Surrogate-model predictions

1. diamond-cubic Ge in Fd-3m, interstitial Na atom and one F atom in an interstitial position side by side: estimated HSE06 fixed-charge binding energy for F_i(-1) + Na_i(+1) → F_i–Na_i(0) 0.53 eV